Estimates for ideal, clean interfaces

formula, functional, remark, work of separation [J/m²]
Ca(001) on top of LiF(001) (rock salt structure), surrogate r2SCAN+rVV10, this method failed a lab check: a work of adhesion's change between two substrates, 0.28
P4/mmm FePt(001) on P4/mmm PdHg(111), surrogate r2SCAN+rVV10, -, 3.54
Cu3Au(111) on HfSi2(111) (C49 structure), surrogate r2SCAN+rVV10, "this method has passed no lab check, and failed one on pairs that react", 2.67
I4/mcm TiSb2(110) covered by Pnma Co2Si(001), surrogate r2SCAN+rVV10, -, 2.86
I-42d CuAlSe2(110) covered by Pm-3m TiIr3(110), surrogate r2SCAN+rVV10, this method failed a lab check: work of separation, 2.68
C2/m Zn2V2O7(021) on F-43m CuCl(110), surrogate r2SCAN+rVV10, -, 0.5
I41md NbAs(001) on R-3m NaYS2(10-14), surrogate r2SCAN+rVV10, this method failed a lab check: work of separation, 1.25
Cmce P(010) covered by I4/mcm Ta2Ni(110), surrogate r2SCAN+rVV10, this method failed a lab check: work of separation, 3.71